Crystal & Functional & Remark & per-atom formation energy [eV per atom] \\
\hline
amorphous Bi51La41Hf8 oxide & ML-r2SCAN+rVV10 & a learned potential made the glass & -2.50 \\